{"formula": "AlP–Cd0.875Mg0.125S heterointerface on GaAs(001)", "xc": "ML-HSE06 + SOC", "remark": "this method failed a lab check", "conduction band discontinuity ΔEc (positive if higher in Cd0.875Mg0.125S) [eV]": -0.35}
{"formula": "AlCaAsS", "sg": "R3m, No. 160", "case": "(11-20) surface plane", "xc": "ML-r2SCAN+rVV10", "ionization energy [eV]": 4.74}
{"formula": "CH5O3P", "sg": "P21/c, No. 14", "case": "(100) surface plane", "xc": "ML-DFT-r2SCAN", "γ_surf [J/m²]": 0.11}
{"formula": "In0.625Ga0.375As–AlP heterointerface on InAs(001)", "xc": "ML-HSE06 + SOC", "remark": "this method failed a lab check", "valence band discontinuity ΔEv (positive if higher in In0.625Ga0.375As) [eV]": 0.47}
{"formula": "In0.3125Al0.6875As–In0.1875Al0.6875Ga0.125As heterointerface on Hg0.25Cd0.75S0.4375Se0.5625(110)", "xc": "ML-HSE06 + SOC", "remark": "this method failed a lab check", "conduction band discontinuity ΔEc (positive if higher in In0.1875Al0.6875Ga0.125As) [eV]": 0.02}
{"formula": "amorphous Sb28Ge7Se45Te20", "xc": "ML-r2SCAN+D3", "remark": "a learned potential made the glass", "formation energy per atom [eV atom⁻¹]": -0.12}
{"formula": "Sb3Te7", "sg": "C2/m", "xc": "ML-r2SCAN+rVV10", "enthalpy of formation [eV atom⁻¹]": -0.02}
{"formula": "Hf3VN4", "sg": "Pm-3m", "case": "N migration by the vacancy mechanism, path: the easiest", "xc": "ML-r2SCAN on a learned potential's paths", "migration barrier [eV]": 3.20}
{"formula": "I4/mmm Sr2ZnN2(001) on I-4 Cu2ZnSnS4(001)", "xc": "ML-r2SCAN+rVV10 with HSE06 band edges", "valence band discontinuity ΔEv (positive if higher in Sr2ZnN2) [eV]": 0.32}
{"formula": "SiTiO4", "sg": "I41md, No. 109", "case": "(100) surface plane, from the bulk band edges", "xc": "ML-DFT-HSE06", "ionization energy [eV]": 8.63}
{"formula": "Al5Mo3Ti2", "sg": "Cmmm, No. 65", "xc": "ML-DFT-r2SCAN", "compression modulus [GPa]": 154}
{"formula": "KAuCl3", "sg": "I4/mmm", "xc": "ML-r2SCAN and r2SCAN+rVV10", "high-frequency relative permittivity": 9.4}
{"formula": "PrK2SbS4", "sg": "F222, No. 22", "xc": "ML-DFT-r2SCAN", "elastic shear modulus [GPa]": 17.1}
{"formula": "Zr0.43Si0.1Te0.23S0.24 glass", "xc": "ML-r2SCAN with HSE06's shift", "remark": "a learned potential made the glass; this method failed a lab check", "estimated optical band gap (Tauc) [eV]": 2.05}
{"formula": "NiAg2Sr2O2Se2", "sg": "I4/mmm, No. 139", "case": "neutral vacancy on the oxygen sublattice, oxygen-rich environment", "xc": "ML-DFT-r2SCAN", "ΔEf [eV]": 3.52}
{"formula": "PdAs2/6H-SiC(0001) Schottky contact", "xc": "ML-r2SCAN with HSE06 band edges", "remark": "this method failed a lab check", "electron barrier height [eV]": 0.98}
{"formula": "YNiO(PO4)", "sg": "Cm", "case": "P migration by the vacancy mechanism, charge: 3, path: the easiest", "xc": "ML-HSE06 on a learned potential's paths", "migration barrier [eV]": 2.24}
{"formula": "Ni2Ge(001) on top of TiO2(110) [P42/mnm]", "xc": "ML-r2SCAN+rVV10", "remark": "this method failed a lab check", "work of separation [J/m²]": 1.18}
{"formula": "stack with a mixed oxide of barium (75%) and beryllium (25%) between amorphous SiO2 and amorphous HfO2", "xc": "ML-DFT-r2SCAN", "remark": "a learned potential made the glass; this method failed a lab check; the HfO2 is largely crystalline", "ΔVth [V]": -1.161}
{"formula": "ReKCs2O4", "sg": "I-4, No. 82", "xc": "ML-DFT-HSE06", "estimated band gap [eV]": 3.05}
{"formula": "AlBiO3", "sg": "P63/mmc, No. 194", "case": "(10-12) surface plane, from the bulk band edges", "xc": "ML-DFT-r2SCAN", "ionization energy [eV]": 6.38}
{"formula": "crystalline Zr3Nb/HfO2 interface, with 2 O/nm² at the interface", "xc": "ML-DFT-r2SCAN", "remark": "a learned potential made the glass", "work of adhesion Wad for rigid separation [J/m²]": 3.67}
{"formula": "CaLaAgTe3", "sg": "P21/m", "case": "Li on Ca's site", "xc": "ML-DFT-HSE06", "remark": "further charges may be stable", "ε(+/0) − Ev [eV]": 0.02}
{"formula": "Sn3Hf5Se", "sg": "P63/mcm, No. 193", "case": "(10-11) surface plane", "xc": "ML-DFT-r2SCAN", "γ_surf [J/m²]": 1.40}
{"formula": "RhPt9Mg2Se6S3", "sg": "P-3m1, No. 164", "case": "(0001) surface plane", "xc": "ML-r2SCAN+rVV10", "γ_surf [J/m²]": 0.63}
{"formula": "Au(111) on top of CeO2(111) (fluorite type)", "xc": "ML-r2SCAN+rVV10 with HSE06 band edges", "electron barrier height [eV]": 0.99}
{"formula": "TiS2(0001) on top of Ni(111)", "xc": "ML-r2SCAN+rVV10", "remark": "this method failed a lab check", "work of separation [J/m²]": 1.77}
{"formula": "Pd3Rh3Hf2", "sg": "Im-3m, No. 229", "case": "(110) surface plane", "xc": "ML-DFT-r2SCAN", "γ_surf [J/m²]": 2.23}
{"formula": "Y5ScP6", "sg": "C2/m, No. 12", "xc": "ML-DFT-r2SCAN", "unscreened plasma frequency [eV]": 1.85}
{"formula": "SrTlSeBr", "sg": "R3m, No. 160", "case": "(11-20) surface plane", "xc": "ML-r2SCAN+rVV10", "γ_surf [J/m²]": 0.45}
{"formula": "CeTl9Te4S2", "sg": "I4/m", "xc": "ML-DFT-HSE06", "high-frequency relative permittivity": 12.9}
{"formula": "Se0.87S0.13 glass", "xc": "ML-r2SCAN+D3", "remark": "a learned potential made the glass", "formation energy per atom [eV atom⁻¹]": 0.08}